Predictions of a model fitted to DFT for possibly hypothetical materials.

When CsHf₄Nb₂N₇ (No. 166) is calculated with ML-r²SCAN, the modulus of rigidity is 99 GPa.
When ZrTiIr₂Sb₂ (No. 6) is calculated with ML-r²SCAN, the modulus of rigidity is 72 GPa.
We ran ML-r²SCAN on Hf₄PdMo₅ (No. 123) and found that its modulus of rigidity is 57 GPa.
When Zn₄GeAs₂Se₃ (No. 119) is calculated with ML-r²SCAN, the modulus of rigidity is 35 GPa.
We ran ML-r²SCAN+rVV10 on PbTeS₃ (No. 62) and found that its modulus of rigidity is 14 GPa.
We ran ML-r²SCAN+U on BiMnGaO₅ (No. 55) and found that its modulus of rigidity is 80 GPa.
We ran ML-r²SCAN on Zr₈Sc₂Ta₃Ge₈C₂ (No. 140) and found that its modulus of rigidity is 94 GPa.
When Ni₅Ge (No. 12) is calculated with ML-r²SCAN, the modulus of rigidity is 84 GPa.